Properties predicted by machine learning for known or invented materials (not calculations).

Formula & Symmetry & Functional & Remark & Result \\
\hline
NiRhGe & Pnma, No. 62 & ML-r²SCAN & - & absorption of a small sphere in water (400 to 700 nm) 15.1 μm²/μm³ \\
Se12H18N6O & C2/c, No. 15 & ML-r²SCAN+rVV10 shifted to the HSE06 gap & - & refractive index at long wavelengths 2.27 \\
SnAgBiTe3 & P21/m & ML-r²SCAN+rVV10 & - & Young's modulus 38.3 GPa \\
Ba4Co3ScO12 & Im-3m, No. 229 & ML-r²SCAN & - & permittivity at 633 nm (ε1) 3.3 \\
BaGdAgS3 & C2/m, No. 12 & ML-r²SCAN+rVV10 and r²SCAN & - & total infrared intensity 2286 km/mol \\
Re(0001) coating on LiGaO2(100) (β-NaFeO2 type) & - & ML-r²SCAN+rVV10 & this method failed a lab check & work of adhesion (at most twice the metal's surface energy) 2.19 J/m² \\
LiAcMo2O8 & I-4 & ML-r²SCAN shifted to the HSE06 gap & - & direct absorption at 589 nm 0.0 per μm \\
Ba6Sr3Al3Pd4 & Pmc21 & ML-r²SCAN & - & lowest plasma frequency 1.09 eV \\